Properties predicted by machine learning for materials that may not exist (not calculations):

RaZr(AsO4)2 in C2/m / ML-r2SCAN meta-GGA / gap slope with pressure 22 meV/GPa
KNaO2Rb2 in #72 / ML-r2SCAN meta-GGA / gap slope with pressure 135 meV/GPa
C3H10CdCl2O2S in #33 / ML-r2SCAN+rVV10 / gap slope with pressure 38 meV/GPa
Be4Mn2Nb2O5S6 in #148 / ML-r2SCAN+U / gap slope with pressure -32 meV/GPa
ZnScInSe3 in Cmcm / ML-r2SCAN+rVV10 / gap slope with pressure -104 meV/GPa
CuO6SnW in #15 / ML-r2SCAN meta-GGA / gap slope with pressure -29 meV/GPa
aluminum trifluoride in #191 / ML-r2SCAN meta-GGA / gap slope with pressure 71 meV/GPa
As2CaO4 in #12 / ML-r2SCAN+rVV10 / gap slope with pressure -63 meV/GPa